Source of all values: a machine-learned model estimating the named method's output, not calculations or measurements. Some random noise has been added.

For the binding energy (energy cost of separating the pair) for neutral defects for a Hf substitutional neighboring a Li substitutional (Hf_Si–Li_Si) in silicon-I, the ML-DFT-HSE06 value is 2.33 eV.
The ML-DFT-HSE06 data give the association energy (energy cost of separating the pair) for neutral defects for Cr on Ge's site next to P on Ge's site in zinc-blende SiGe (F-43m, an ordered alloy) as about 1.3 eV.
Next is a vacancy whose nearest neighbours include three P in diamond cubic silicon (Fd-3m) with sodium at an interstitial site attached (remark: all defects neutral), where ML-DFT-HSE06 puts the interstitial-to-cluster binding energy at 3.1 eV.
Result for Ba on Ge's site next to interstitial Co in diamond-cubic Ge (Fd-3m), ML-DFT-HSE06 level, Eb (> 0 is attractive) for neutral pair from neutral constituents: about 2.1 eV.
Method: ML-DFT-HSE06; property: binding energy (positive if they attract) (between neutral defects); structure: Y on Si's site next to interstitial O in diamond cubic Si (Fd-3m); value: 1.0 eV.
The ML-DFT-HSE06 data give the interstitial binding energy (relative to the existing neutral cluster and a distant neutral interstitial, positive if bound) for diamond-cubic Ge (Fd-3m) containing a single lithium interstitial attached to a complex of one vacancy and one S on adjoining lattice sites as 2.0 eV.
When a complex of an interstitial Al atom and W incorporated on the Ge sublattice in zinc blende Si<sub>0.5</sub>Ge<sub>0.5</sub> (chemically ordered alloy) is treated with ML-DFT-HSE06, the association energy for neutral defects (isolated defects minus complex) is about 2.50 eV.
For the molybdenum interstitial trapped by the vacancy-dopant cluster Te3V in α-germanium, the interstitial trapping energy (energy before capture minus energy after, neutral charge states throughout) expected from ML-DFT-HSE06 is about 1.8 eV.
Applied to interstitial N next to interstitial Zr in diamond cubic Si (Fd-3m), ML-DFT-HSE06 gives the binding energy of the complex (energy cost of separating the pair) for neutral pair from neutral constituents as 2.2 eV.
The short answer is that the ML-DFT-HSE06 binding energy (positive if they attract) (between neutral defects) for a pair made of substitutional P and substitutional vanadium in diamond cubic silicon (Fd$\bar{3}$m) is 1.40 eV.
Result for Moᵢ–Tiᵢ in α-Ge, ML-DFT-HSE06 level, binding energy (positive if they attract) (between neutral defects): 1.13 eV.
We consider Ru on Ge's site next to interstitial Ta in diamond-cubic Ge (Fd-3m), for which the ML-DFT-HSE06 binding energy for neutral pair from neutral constituents (energy released on pairing) is 2.1 eV.
Note on an interstitial Ru atom next to an interstitial W atom in zinc blende SiGe (F$\bar{4}$3m, No. 216, compositionally ordered alloy): association energy for neutral pair from neutral constituents (> 0 is attractive) with ML-DFT-HSE06 is 1.2 eV.
For a system consisting of a nitrogen–platinum defect pair (N_Si–Pt_i) in zinc-blende SiGe (modeled as an ordered alloy), the ML-DFT-HSE06 binding energy of the complex (neutral defects, positive = bound) is 1.2 eV.
The predicted E_bind (positive means attraction) for neutral pair from neutral constituents for a complex of a fluorine dopant on a silicon site and a barium dopant on a silicon site (F_Si–Ba_Si) in zincblende SiGe (ordered alloy), using ML-DFT-HSE06, is 3.0 eV.
